Learned estimates of DFT results for possibly hypothetical materials (not simulated directly):

Cu(001)/K-terminated KMgF$_{3}$(001) was studied in ML-r2SCAN+rVV10 with HSE06 band edges, where its Schottky barrier height for electrons equals 5.56 eV.
The point defect Mn$_{Ca}$ in Ca$_{2}$LaNbO$_{6}$ (Pc) (defect formation energy minimized over growth conditions) was studied in ML-r2SCAN with HSE06 band edges (remark: further charges may be stable), where its energy of defect formation with the Fermi level at the gap centre equals -0.04 eV.